Machine-learning estimates, not calculations

1. Na (110)/MgAu (100) interface: ML-predicted r²SCAN+rVV10 work of separation 1.6 J m-2
2. TiTc (110)/Ru (10-11) interface: ML-predicted r²SCAN+rVV10 work of separation 5.7 J m-2
3. R-3m Y2C(0001) on P-3m1 Ta2C(01-11): ML-predicted r²SCAN+rVV10 work of separation 2.6 J m-2
4. Fm-3m HfC(100) on R-3m PdCoO2(0001): ML-predicted r²SCAN+rVV10 work of separation 3.9 J m-2
5. I-4 Zr3Te(101) on I4/mmm Bi2O2Se(101): ML-predicted r²SCAN+rVV10 (remark: this method failed a lab check: work of separation) work of separation 2.1 J m-2
6. IrO<sub>2</sub> (100)/Ti<sub>6</sub>O (0001) interface: ML-predicted r²SCAN+rVV10 work of separation 7.1 J m-2
7. CoGe<sub>2</sub> (111)/Zr<sub>3</sub>O (10-11) interface: ML-predicted r²SCAN+rVV10 work of separation 3.3 J m-2
8. I-4 Cu2ZnSnS4(100) on I-42d ZnGeP2(100): ML-predicted r²SCAN+rVV10 work of separation 1.8 J m-2
9. P4/mmm TaRu(101) on F-43m ScPtSb(110): ML-predicted r²SCAN+rVV10 (remark: this method failed a lab check: work of separation) work of separation 3.2 J m-2
10. HoTl (111)/hexagonal MoTe<sub>2</sub> (0001) interface: ML-predicted r²SCAN+rVV10 (remark: this method failed a lab check: work of separation) work of separation 1 J m-2
11. Zn (0001)/TiSb<sub>2</sub> (101) interface: ML-predicted r²SCAN+rVV10 work of separation 1.1 J m-2
12. TaTe<sub>2</sub> (20-1)/Ir (100) interface: ML-predicted r²SCAN+rVV10 work of separation 1.8 J m-2
13. V<sub>2</sub>GaC (0001)/AlB<sub>2</sub> (0001) interface: ML-predicted r²SCAN+rVV10 work of separation 6.4 J m-2
14. Sr<sub>2</sub>B<sub>2</sub>O<sub>5</sub> (001)/CaHCl (001) interface: ML-predicted r²SCAN+rVV10 work of separation 0.3 J m-2
15. SiC (110) (F-43m)/cubic GeTe (110) interface: ML-predicted r²SCAN+rVV10 work of separation 2.1 J m-2
16. VP (10-10)/BaZrO<sub>3</sub> (110) interface: ML-predicted r²SCAN+rVV10 (remark: this method failed a lab check: work of separation) work of separation 1.5 J m-2
17. I4/mmm Y2BiO2(001) on P6/mmm NbAu2(11-20): ML-predicted r²SCAN+rVV10 work of separation 3.1 J m-2
18. AgAlS<sub>2</sub> (101)/Sr<sub>2</sub>Nb<sub>2</sub>O<sub>7</sub> (010) interface: ML-predicted r²SCAN+rVV10 work of separation 0.6 J m-2
19. LaPb<sub>3</sub> (110)/MgTe<sub>2</sub> (110) interface: ML-predicted r²SCAN+rVV10 (remark: this method failed a lab check: work of separation) work of separation 1.4 J m-2
20. Mo<sub>3</sub>Ga (100)/Ta<sub>4</sub>AlC<sub>3</sub> (0001) interface: ML-predicted r²SCAN+rVV10 work of separation 4.8 J m-2
21. NbSb<sub>2</sub> (10-1)/TaTe<sub>2</sub> (20-1) interface: ML-predicted r²SCAN+rVV10 work of separation 0.5 J m-2
22. KLaO<sub>2</sub> (10-14)/Si (100) interface: ML-predicted r²SCAN+rVV10 work of separation 1.9 J m-2
23. PbTe (100)/Rb<sub>3</sub>AuO (110) interface: ML-predicted r²SCAN+rVV10 work of separation 0.5 J m-2
24. NbRu (110)/hexagonal GaN (0001)B interface: ML-predicted r²SCAN+rVV10 (remark: this method failed a lab check: work of separation) work of separation 3.2 J m-2
25. Pm-3m PdCu3(111) on P-3m1 SrZn2P2(0001): ML-predicted r²SCAN+rVV10 (remark: this method failed a lab check: work of separation) work of separation 1.9 J m-2
26. TbMg (100)/YPt<sub>2</sub> (111) interface: ML-predicted r²SCAN+rVV10 work of separation 3.4 J m-2
27. TiSi (110)/LiTa<sub>3</sub>O<sub>8</sub> (110) interface: ML-predicted r²SCAN+rVV10 (remark: this method failed a lab check: work of separation) work of separation 1.6 J m-2
28. In<sub>4</sub>Se<sub>3</sub> (010)/MgGeAs<sub>2</sub> (001) interface: ML-predicted r²SCAN+rVV10 work of separation 0.6 J m-2
29. Im-3m Mo(110) on F-43m GaP(111)A: ML-predicted r²SCAN+rVV10 (remark: this method failed a lab check: work of separation) work of separation 2.7 J m-2
30. Fddd TiSi2(111) on P63/mmc V2AlC(0001): ML-predicted r²SCAN+rVV10 work of separation 4.1 J m-2
31. Fd-3m MgSc2S4(100) on Fm-3m Rb2O(100): ML-predicted r²SCAN+rVV10 work of separation 0.8 J m-2
32. ScB<sub>2</sub> (0001)/Ba<sub>4</sub>Sb<sub>2</sub>O (001) interface: ML-predicted r²SCAN+rVV10 (remark: this method failed a lab check: work of separation) work of separation 1.4 J m-2